# Estimates from a network trained on simulations for possibly hypothetical materials

Calculations on the (100) surface of CsLiHgSe2 (space group I-4m2) (from the bulk band edges) with ML-DFT-HSE06 yield an ionization potential of 5.21 eV.

Calculations on a (0001)-oriented surface of BiNb7O19 (space group P-6c2) (from the bulk band edges) with ML-DFT-r2SCAN yield an ionization potential of 8.43 eV.

With ML-r2SCAN+rVV10, we obtain for a (001)-oriented surface of Si14H10Cu2O6 (space group P21/c) (from the bulk band edges) an ionization potential of 5.18 eV.

Calculations on a (-111)-oriented surface of BaAu2SiS4 (space group P-1) (from the bulk band edges) with ML-DFT-HSE06 yield an ionization potential of 5.65 eV.